Estimates for ideal, clean interfaces

## TiAlN$_{2}$(001) [rock salt (100)] on a FeCo(110) substrate
ML-r2SCAN+rVV10 results
ideal work of separation (W$_{sep}$): 3 J/m^2

## cubic C(111) on a Mg$_{2}$V$_{2}$O$_{7}$(001) substrate
ML-r2SCAN+rVV10 results
ideal work of separation (W$_{sep}$): 2.1 J/m^2

## LaZn$_{5}$(11-21) on a Fe$_{3}$C(010) substrate
ML-r2SCAN+rVV10 results
ideal work of separation (W$_{sep}$): 3.3 J/m^2

## Ni(111) on a RbTmS$_{2}$(10-11) substrate
ML-r2SCAN+rVV10 results
remark: this method failed a lab check: work of separation
ideal work of separation (W$_{sep}$): 1.2 J/m^2

## Li(110) on NbSi2(0001) (C40 structure)
ML-r2SCAN+rVV10 results
remark: this method has passed no lab check, and failed one on pairs that react
separation work: 2 J/m^2

## CuTe(001) on a TaTe$_{4}$(100) substrate
ML-r2SCAN+rVV10 results
ideal work of separation (W$_{sep}$): 0.3 J/m^2

## Pm-3m YB6(110) on I-42m Cu2ZnSiTe4(110)
ML-r2SCAN+rVV10 results
remark: this method failed a lab check: work of separation
ideal work of separation (W$_{sep}$): 1.4 J/m^2

## CoSi(110) on a CuAl$_{2}$(211) substrate
ML-r2SCAN+rVV10 results
ideal work of separation (W$_{sep}$): 2.6 J/m^2

## interface between Cd(0001) and Ti-terminated Ti$_{3}$AlC$_{2}$(0001)
ML-r2SCAN+rVV10 results
remark: this method has passed no lab check, and failed one on pairs that react
separation work: 3 J/m^2

## P212121 ZnO2H2(101) on Fm-3m LiCl(100)
ML-r2SCAN+rVV10 results
ideal work of separation (W$_{sep}$): 0.4 J/m^2

## Lu$_{2}$Sn$_{2}$O$_{7}$(110) on a LiAlGe(110) substrate
ML-r2SCAN+rVV10 results
ideal work of separation (W$_{sep}$): 1.4 J/m^2

## I4/mmm Gd2BiO2(103) on I41/amd Sn(110)
ML-r2SCAN+rVV10 results
ideal work of separation (W$_{sep}$): 0.8 J/m^2

## Dy(10-11) on a TaB(010) substrate
ML-r2SCAN+rVV10 results
ideal work of separation (W$_{sep}$): 3.9 J/m^2

## TaSb$_{2}$(001) on a NiGe(011) substrate
ML-r2SCAN+rVV10 results
ideal work of separation (W$_{sep}$): 2.7 J/m^2

## LaSb(100) on a WC(10-10) substrate
ML-r2SCAN+rVV10 results
ideal work of separation (W$_{sep}$): 1.8 J/m^2

## LiF(100) on a RuP$_{2}$(101) substrate
ML-r2SCAN+rVV10 results
ideal work of separation (W$_{sep}$): 0.3 J/m^2

## F-43m HfPdSn(110) on P-4m2 Ga2AsP(100) [zincblende (110)]
ML-r2SCAN+rVV10 results
ideal work of separation (W$_{sep}$): 1.9 J/m^2

## Cmcm Hf3AlN(001) on Pnna BiTaO4(010)
ML-r2SCAN+rVV10 results
remark: this method failed a lab check: work of separation
ideal work of separation (W$_{sep}$): 2 J/m^2

## Pbcn W2C(010) on P6/mmm ThIr5(0001)
ML-r2SCAN+rVV10 results
ideal work of separation (W$_{sep}$): 5.6 J/m^2

## Ge$_{2}$As$_{2}$Te$_{5}$(0001) on a La$_{2}$O$_{2}$S(0001) substrate
ML-r2SCAN+rVV10 results
ideal work of separation (W$_{sep}$): 0.4 J/m^2

## P21/c Co2Al9(001) on I41/amd WB(001)
ML-r2SCAN+rVV10 results
ideal work of separation (W$_{sep}$): 4.1 J/m^2

## I4/mmm In(110) on P4/mmm TiAl(101)
ML-r2SCAN+rVV10 results
ideal work of separation (W$_{sep}$): 2 J/m^2

## Pm-3n W(111) on P63/mmc Cr2AlC(0001)
ML-r2SCAN+rVV10 results
ideal work of separation (W$_{sep}$): 5.5 J/m^2

## Hf$_{3}$Te$_{2}$(001) on a MoC(10-11) substrate
ML-r2SCAN+rVV10 results
ideal work of separation (W$_{sep}$): 1.2 J/m^2